# Values estimated by a neural network for real and hypothetical materials (not first-principles results)

Calculations on CsZnSb in P6_3/mmc with ML-r2SCAN+rVV10 shifted to the HSE06 gap yield an ideal PCE at 0.5 μm absorber thickness (direct transitions only) of 30.3 %.
Calculations on LaAlTeO6 in P-31c with ML-r2SCAN+rVV10 shifted to the HSE06 gap yield an ideal PCE at 0.5 μm absorber thickness (direct transitions only) of 0.0 %.
With ML-r2SCAN shifted to the HSE06 gap, we obtain for cesium pertechnetate (CsTcO4) in I4_1/amd an ideal PCE at 0.5 μm absorber thickness (direct transitions only) of 0.0 %.
Calculations on Ra2U2O7 in P4/mcc with ML-r2SCAN+U shifted to the HSE06 gap yield an ideal PCE at 0.5 μm absorber thickness (direct transitions only) of 0.2 %.
Calculations on Mg2CrNb2O8 in P-1 with ML-r2SCAN+U shifted to the HSE06 gap yield an ideal PCE at 0.5 μm absorber thickness (direct transitions only) of 14.4 %.
With ML-r2SCAN+rVV10 shifted to the HSE06 gap, we obtain for Rb2ZnSBr2 in Cmc2_1 an ideal PCE at 0.5 μm absorber thickness (direct transitions only) of 0.0 %.
Calculations on Zn2BN2F in Pnma with ML-r2SCAN shifted to the HSE06 gap yield an ideal PCE at 0.5 μm absorber thickness (direct transitions only) of 0.0 %.
Calculations on PrTlAg6Te6 in Cc with ML-r2SCAN shifted to the HSE06 gap yield an ideal PCE at 0.5 μm absorber thickness (direct transitions only) of 22.9 %.
Calculations on Nb2Zn2Cl3F9 in P1 with ML-r2SCAN shifted to the HSE06 gap yield an ideal PCE at 0.5 μm absorber thickness (direct transitions only) of 8.3 %.
Calculations on Zn2Pd3O8 in C2/m with ML-r2SCAN shifted to the HSE06 gap yield an ideal PCE at 0.5 μm absorber thickness (direct transitions only) of 7.5 %.
With ML-r2SCAN+rVV10 shifted to the HSE06 gap, we obtain for C12H11IN4O in P-1 an ideal PCE at 0.5 μm absorber thickness (direct transitions only) of 1.1 %.
Calculations on BeMn2At6 in P-31m with ML-r2SCAN+U+rVV10 shifted to the HSE06 gap yield an ideal PCE at 0.5 μm absorber thickness (direct transitions only) of 2.6 %.
Calculations on RbMn3Ge2Br3Cl8 in P-1 with ML-r2SCAN+U+rVV10 shifted to the HSE06 gap yield an ideal PCE at 0.5 μm absorber thickness (direct transitions only) of 0.4 %.
With ML-r2SCAN+rVV10 shifted to the HSE06 gap, we obtain for Sr3SnSeS4 in Cmcm an ideal PCE at 0.5 μm absorber thickness (direct transitions only) of 2.9 %.
Calculations on NaNd2HTe3 in Immm with ML-r2SCAN shifted to the HSE06 gap yield an ideal PCE at 0.5 μm absorber thickness (direct transitions only) of 15.8 %.
Calculations on Cu2CoScO5 in C2/m with ML-r2SCAN+U shifted to the HSE06 gap yield an ideal PCE at 0.5 μm absorber thickness (direct transitions only) of 5.7 %.
With ML-r2SCAN+U+rVV10 shifted to the HSE06 gap, we obtain for Ti2PdO6 in P-31m an ideal PCE at 0.5 μm absorber thickness (direct transitions only) of 8.7 %.
With ML-r2SCAN+U shifted to the HSE06 gap, we obtain for SrGdPoO6 in C2 an ideal PCE at 0.5 μm absorber thickness (direct transitions only) of 13.5 %.
With ML-r2SCAN shifted to the HSE06 gap, we obtain for Ac7GdZn7Sn7H10 in P3m1 an ideal PCE at 0.5 μm absorber thickness (direct transitions only) of 8.3 %.
Calculations on RbZnI3 in Cmc2_1 with ML-r2SCAN+rVV10 shifted to the HSE06 gap yield an ideal PCE at 0.5 μm absorber thickness (direct transitions only) of 0.2 %.
Calculations on K5BrI4 in C2/m with ML-r2SCAN+rVV10 shifted to the HSE06 gap yield an ideal PCE at 0.5 μm absorber thickness (direct transitions only) of 0.1 %.
Calculations on CaMnS2O7 in C2 with ML-r2SCAN shifted to the HSE06 gap yield an ideal PCE at 0.5 μm absorber thickness (direct transitions only) of 0.0 %.
With ML-r2SCAN+rVV10 shifted to the HSE06 gap, we obtain for S12H17Cl3N2Pd in P-1 an ideal PCE at 0.5 μm absorber thickness (direct transitions only) of 8.4 %.
With ML-r2SCAN+rVV10 shifted to the HSE06 gap, we obtain for GdTeCl in P4/nmm an ideal PCE at 0.5 μm absorber thickness (direct transitions only) of 21.7 %.